Compound & Functional & Remark & Schottky barrier Φn [eV] \\
\hline
Pm-3m YbHg(100) on Fm-3m NaBr(100) & ML-r2SCAN+rVV10 with HSE06 band edges & this method failed a lab check & 0.39 \\
orthorhombic BiGaO3(001) contacted by tetragonal In(001) & ML-r2SCAN+rVV10 with HSE06 band edges & this method failed a lab check & 0.25 \\
cubic ZnGa2O4(110) contacted by tetragonal TiAlN2(001) [rock salt (100)] & ML-r2SCAN+rVV10 with HSE06 band edges & this method failed a lab check & 0.41 \\
P213 PtAl(100) on Fm-3m SnTe(100) & ML-r2SCAN+rVV10 with HSE06 band edges & this method failed a lab check & 0.39 \\
Pm-3m LiTl(100) on P21/c Ba3P14(010) & ML-r2SCAN+rVV10 with HSE06 band edges & this method failed a lab check & 0.66 \\
cubic Lu2O3(100) contacted by orthorhombic CuTe(001) & ML-r2SCAN+rVV10 with HSE06 band edges & this method failed a lab check & 2.89 \\
I41/amd Mo2N(101) on Pmmm KAuO2(010) & ML-r2SCAN+rVV10 with HSE06 band edges & this method failed a lab check & 0.61 \\
orthorhombic CaCl2(110) contacted by hexagonal V2AlC(0001), coincidence cell 4 & ML-r2SCAN+rVV10 with HSE06 band edges & this method failed a lab check & 2.18 \\
Pmmn Cu3Sn(001) on R-3m TlBiTe2(0001) & ML-r2SCAN+rVV10 with HSE06 band edges & this method failed a lab check & -0.19 \\
Fm-3m NbC(100) on Fm-3m Li3Sb(111) & ML-r2SCAN+rVV10 with HSE06 band edges & this method failed a lab check & 0.93 \\
HfO2(001) [Pbca] contacted by tetragonal TaAs(001) & ML-r2SCAN+rVV10 with HSE06 band edges & this method failed a lab check & 1.36 \\
cubic SrCl2(110) contacted by hexagonal V2AlC(0001) & ML-r2SCAN+rVV10 with HSE06 band edges & this method failed a lab check & 1.36 \\
Immm V3B4(001) on Ibam Ba2ZnBi2(011) & ML-r2SCAN+rVV10 with HSE06 band edges & this method failed a lab check & 0.11 \\
4H SiC(10-10) contacted by hexagonal Zr(0001) & ML-r2SCAN+rVV10 with HSE06 band edges & this method failed a lab check & 1.54 \\
P6422 TaSi2(0001) on R-3 Y6WO12(10-11) & ML-r2SCAN+rVV10 with HSE06 band edges & this method failed a lab check & 0.54 \\
orthorhombic SrCaGe(100) contacted by orthorhombic Co2Si(100) & ML-r2SCAN+rVV10 with HSE06 band edges & this method failed a lab check & 0.36 \\